Estimates from a network trained on simulations for known or invented materials (not calculations):

[an ML model of a dielectric-dependent hybrid+SOC] interface of K0.5Na0.5NbO3 with K0.5Ag0.5NbO3 on SrTiO3(001) (remark: this method failed a lab check): hole barrier from the first layer into the second = -0.53 eV
[an ML model of a dielectric-dependent hybrid+SOC] interface of YScO3 with Ba0.5Sr0.5Hf0.25Ti0.75O3 on BaTi0.25Ge0.75O3(001) (remark: this method failed a lab check): hole barrier from the first layer into the second = -0.04 eV
[an ML model of a dielectric-dependent hybrid+SOC] interface of SrSnO3 with KTaO3 on KTa0.75Sb0.25O3(001) (remark: this method failed a lab check): hole barrier from the first layer into the second = -0.45 eV
[an ML model of a dielectric-dependent hybrid+SOC] La0.5Bi0.5Al0.5Sc0.5O3/SrSnO3 on LaAl0.25Sc0.75O3(001) (remark: this method failed a lab check): hole barrier from the first layer into the second = 1.32 eV
[an ML model of a dielectric-dependent hybrid+SOC] interface of Na0.5Ag0.5NbO3 with K0.5Na0.5TaO3 on LaGaO3(001) (remark: this method failed a lab check): hole barrier from the first layer into the second = 1.01 eV
[an ML model of a dielectric-dependent hybrid+SOC] β-Al0.5In0.5GaO3/β-Al0.25Ga1.75O3 on β-Al1.5In0.5O3(010) (remark: this method failed a lab check): hole barrier from the first layer into the second = 0.20 eV
[an ML model of a dielectric-dependent hybrid+SOC] interface of LaGaO3 with SrSnO3 on CaTiO3(001) (remark: this method failed a lab check): hole barrier from the first layer into the second = 0.65 eV
[an ML model of a dielectric-dependent hybrid+SOC] interface of β-Al0.75Ga1.25O3 with β-Al0.25In0.25Ga1.5O3 on β-Al0.5In0.25Ga1.25O3(010) (remark: this method failed a lab check): hole barrier from the first layer into the second = 0.01 eV
[an ML model of a dielectric-dependent hybrid+SOC] interface of SrGeO3 with K0.5Ag0.5Ta0.75Sb0.25O3 on SrTiO3(001) (remark: this method failed a lab check): hole barrier from the first layer into the second = 0.12 eV
[an ML model of a dielectric-dependent hybrid+SOC] interface of NaNbO3 with SrZr0.75Hf0.25O3 on BaSnO3(001) (remark: this method failed a lab check): hole barrier from the first layer into the second = 0.75 eV
[an ML model of a dielectric-dependent hybrid+SOC] interface of SrHf0.25Ti0.75O3 with Ba0.5Sr0.5TiO3 on LaAl0.25Sc0.75O3(001) (remark: this method failed a lab check): hole barrier from the first layer into the second = -0.25 eV
[an ML model of a dielectric-dependent hybrid+SOC] interface of BiScO3 with La0.5Y0.5LuO3 on NdScO3(001) (remark: this method failed a lab check): hole barrier from the first layer into the second = 0.30 eV
[an ML model of a dielectric-dependent hybrid+SOC] interface of PbSnO3 with K0.5Ag0.5NbO3 on CaHfO3(001) (remark: this method failed a lab check): hole barrier from the first layer into the second = 0.14 eV
[an ML model of a dielectric-dependent hybrid+SOC] interface of β-Al1.25Ga0.75O3 with β-Al0.75Ga1.25O3 on β-Al0.75In0.5Ga0.75O3(010) (remark: this method failed a lab check): hole barrier from the first layer into the second = -0.10 eV
[an ML model of a dielectric-dependent hybrid+SOC] interface of β-Al1.5In0.5O3 with β-Al1.5Ga0.5O3 on β-Ga2O3(010) (remark: this method failed a lab check): hole barrier from the first layer into the second = -0.12 eV
[an ML model of a dielectric-dependent hybrid+SOC] interface of CaZrO3 with KTaO3 on KTaO3(001) (remark: this method failed a lab check): hole barrier from the first layer into the second = -0.27 eV
[an ML model of a dielectric-dependent hybrid+SOC] interface of β-Al1.5Ga0.5O3 with β-Al0.25In0.25Ga1.5O3 on β-Ga2O3(010) (remark: this method failed a lab check): hole barrier from the first layer into the second = -0.14 eV
[an ML model of a dielectric-dependent hybrid+SOC] interface of β-Ga2O3 with β-AlIn0.25Ga0.75O3 on β-Al0.5In0.25Ga1.25O3(−201) (remark: this method failed a lab check): hole barrier from the first layer into the second = 0.07 eV
[an ML model of a dielectric-dependent hybrid+SOC] interface of β-AlIn0.5Ga0.5O3 with β-Al1.25In0.25Ga0.5O3 on β-Ga2O3(001) (remark: this method failed a lab check): hole barrier from the first layer into the second = 0.26 eV
[an ML model of a dielectric-dependent hybrid+SOC] interface of AgNbO3 with Ba0.5Ca0.5SnO3 on SrSnO3(001) (remark: this method failed a lab check): hole barrier from the first layer into the second = 1.37 eV
[an ML model of a dielectric-dependent hybrid+SOC] interface of Ba0.5Sr0.5Hf0.25Ti0.75O3 with KTaO3 on K0.5Ag0.5NbO3(001) (remark: this method failed a lab check): hole barrier from the first layer into the second = 0.26 eV
[an ML model of a dielectric-dependent hybrid+SOC] interface of β-Al1.25In0.25Ga0.5O3 with β-Al0.75Ga1.25O3 on β-Al0.5Ga1.5O3(−201) (remark: this method failed a lab check): hole barrier from the first layer into the second = 0.05 eV
[an ML model of a dielectric-dependent hybrid+SOC] interface of PbTiO3 with Ba0.5Sr0.5TiO3 on BiScO3(001) (remark: this method failed a lab check): hole barrier from the first layer into the second = 0.77 eV
[an ML model of a dielectric-dependent hybrid+SOC] interface of BaSnO3 with Sr0.5Pb0.5HfO3 on NdScO3(001) (remark: this method failed a lab check): hole barrier from the first layer into the second = -1.52 eV